Estimates, from a fitted model

Columns: ML-estimated total thermal conductivity [W m⁻¹ K⁻¹]; ML-estimated energy of formation [eV/at.]
HgHBrO4 (Pbcm, No. 57) | 0.90 -0.36
FeTlTe2 | 1.29 -0.23
AsSc3(LaSe3)4 | 0.76 -1.86
La4NdAlO9 | 1.82 -3.73
Al0.35In0.65As | 6.2 -0.40
LiLaSn2O6 | 3.83 -2.52
Al3ClS4 | 3.17 -1.47
Imm2 Ag2ZrS3 | 0.50 -0.93
ScI3 (R-3, No. 148) | 1.23 -1.40
ClOTl | 2.13 -0.86
Cr1.5Ru0.5O3 | 9.1 -2.01
PtBr4 | 1.39 -0.36
Li5GaS4 | 3.97 -1.40
Cs5Rb2HgI6Cl3 | 0.310 -1.68
Mn2Ce3S3 | 2.56 -1.66
CsI0.02Br0.98 | 0.86 -2.10